monoclinic yttrium tantalum oxide YTaO₄ [C2/c], point defect Ta(Y) by ML-DD-RSH-CAM (remark: further charges may be stable) -> (0/-1) acceptor level above the valence band 6.0 eV
monoclinic thorium copper oxide Th₄Cu₄O₁₁ [Pm] by ML-r²SCAN+U -> average electron effective mass 2.3 m_e